formula; space group; functional; remark; result
Ru2Ni3Pd2; C2/m; ML-r²SCAN; -; cohesive energy 4.83 eV/atom
Im-3m V(110) contact to Cmce LaOS(201); -; ML-r2SCAN+rVV10 with HSE06 band edges; this method failed a lab check; hole barrier 1.34 eV
Ti6Zn2CuPd5Ru4; R-3m; ML-r²SCAN; -; reflectance (550 nm) 55.3 %
Sr3SeO6; P-1, #2; ML-HSE; -; volume 14.0 Å³ per atom
RbFrTeCl6; P312, #149; ML-r2SCAN shifted to the HSE06 gap + SOC; -; onset of direct absorption at 1 per μm 3.46 eV
GeTaO4; C2/m; ML-r²SCAN; -; volume 11.7 Å³ per atom
Sb25O38; P1, #1; ML-r2SCAN shifted to the HSE06 gap; -; onset of direct absorption at 10 per μm 3.35 eV
TlWSbO6; C2; ML-r²SCAN; -; distance to the next valence band 0.940 eV
CsNa2(SH)3; P21/m, #11; ML-r2SCAN shifted to the HSE06 gap; -; birefringence at 589 nm 0.027
Mg-Pd-Ag compound MgPdAg; P63/mmc, #194; ML-r²SCAN; -; lowest plasmon 8.8 eV
C9H24Cl2N2O; P-1, #2; ML-r2SCAN+rVV10; -; bulk over shear modulus 2.45
CoRuIrPt; P4mm; ML-r²SCAN; -; Poisson ratio 0.267